Machine-learning estimates, not calculations

Mn5Ge3(10-10) on SrTl(111) by ML-estimated r2SCAN+rVV10 → ideal work of separation (W_sep) 1.6 J/m^2
YTaO4(−111)/Li(110) interface by ML-estimated r2SCAN+rVV10 (remark: this method failed a lab check: a work of adhesion's change between two substrates) → separation work 1.2 J/m^2
TaN-terminated Ta2N(10−11)/Y(0001) interface by ML-estimated r2SCAN+rVV10 (remark: this method has passed no lab check, and failed one on pairs that react) → separation work 3.1 J/m^2
ReB2(10−10)/Fe(110) interface by ML-estimated r2SCAN+rVV10 (remark: this method has passed no lab check, and failed one on pairs that react) → separation work 5 J/m^2
P3112 V6C5(0001) on P63/mmc AlTi4N3(0001) by ML-estimated r2SCAN+rVV10 → ideal work of separation (W_sep) 6.6 J/m^2
cubic CsPbBr3(100) on GaAs(100) by ML-estimated r2SCAN+rVV10 → ideal work of separation (W_sep) 0.6 J/m^2
CoSn2(100) on Ti2GaN(0001) by ML-estimated r2SCAN+rVV10 → ideal work of separation (W_sep) 3 J/m^2
YCu5(11-21) on Fe2B(211) by ML-estimated r2SCAN+rVV10 → ideal work of separation (W_sep) 3.2 J/m^2